At the ML-r2SCAN+rVV10 level, non-crystalline C0.66Si0.21N0.07H0.06 (2.925 g/cm3) (remark: a learned potential made the glass) shows a Young's modulus of 334 GPa.
At the ML-r2SCAN level, La4As3PIr12 [C2/m] shows a resistivity at 300 K of 103 μΩ cm.
At the ML-r2SCAN+rVV10 level, BaLaRbSe2S [Cmcm] (at 300 K) shows an isotopically pure lattice thermal conductivity of 1.89 W/(m K).
According to ML-r2SCAN+U, Fr2NaFeF6 [P2_1/m, no. 11] (at 300 K) has an isotopically pure lattice thermal conductivity of 0.96 W/(m K).